Output of a DFT surrogate for possibly hypothetical materials

[ML-r2SCAN+rVV10 with HSE06 band edges] cubic PdCu3(100)/rock-salt LiF(100) Schottky contact (remark: this method failed a lab check): electron barrier = 5.58 eV